Estimates from a network trained on simulations for real and hypothetical materials (not calculations)

With ML-RPBE, we obtain for the (100) facet of alpha-HfW2O8 a ΔE_N (RPBE) of 2.09 eV.
Calculations on the (221) surface of Zr3As [Pm-3n] with an ML model of the study of adsorption in HSE06+D4 (starting from r2SCAN's structures) yield a ΔE_ads of O (HSE06-D4) of -3.61 eV.
With ML-RPBE, we obtain for the (211) facet of Ca3Ni4Ga4 [I-43m, #217] a ΔE_H (RPBE) of -0.71 eV.
Calculations on the (11-20) surface of Th8C4O [P3m1] with ML-RPBE yield a ΔE_O (RPBE) of -3.16 eV.